Estimates for ideal, clean interfaces

Compound & Theory & Remark & Work of separation [J/m²] \\
\hline
PtIn$_{2}$(111) [Fm-3m]/Na$_{3}$Sb(0001) [P6$_{3}$/mmc] interface & ML-r2SCAN+rVV10 & this method failed a lab check: work of separation & 0.81 \\
Ca(001)/Sc-terminated ScB$_{2}$(11−21) (aluminium diboride type) & ML-r2SCAN+rVV10 & this method has passed no lab check, and failed one on pairs that react & 1.33 \\
Pd$_{4}$S(001) [P-42$_{1}$c]/Zr$_{9}$S$_{2}$(001) [I4$_{1}$/amd] interface & ML-r2SCAN+rVV10 & - & 5.25 \\
Mg(0001) [P6$_{3}$/mmc]/K$_{2}$SiF$_{6}$(110) [Fm-3m] interface & ML-r2SCAN+rVV10 & this method failed a lab check: work of separation & 0.24 \\
La$_{2}$BiO$_{2}$(103) [I4/mmm]/LaZn(100) [Pm-3m] interface & ML-r2SCAN+rVV10 & - & 1.46 \\
LaGa$_{2}$(10-11) [P6/mmm]/Pt(110) [Fm-3m] interface & ML-r2SCAN+rVV10 & - & 4.37 \\
MgAg(110) [Pm-3m]/Ca$_{3}$Ti$_{2}$O$_{7}$(100) [Cmc2$_{1}$] interface & ML-r2SCAN+rVV10 & this method failed a lab check: work of separation & 1.08 \\
NdB$_{6}$(111) [Pm-3m]/Ba$_{3}$As$_{2}$O$_{8}$(0001) [R-3m] interface & ML-r2SCAN+rVV10 & this method failed a lab check: work of separation & 0.68 \\
LuS(100) [Fm-3m]/Na(100) [Im-3m] interface & ML-r2SCAN+rVV10 & - & 0.39 \\
Ccce AuSn4(001) on Pnma BaH2(001) & ML-r2SCAN+rVV10 & this method failed a lab check: work of separation & 0.81 \\
RuO$_{2}$(100) [P4$_{2}$/mnm]/Pd$_{4}$Se(100) [P-42$_{1}$c] interface & ML-r2SCAN+rVV10 & - & 1.87 \\
NbGa$_{3}$(101) [I4/mmm]/Mo$_{2}$C(010) [Pbcn] interface & ML-r2SCAN+rVV10 & - & 4.06 \\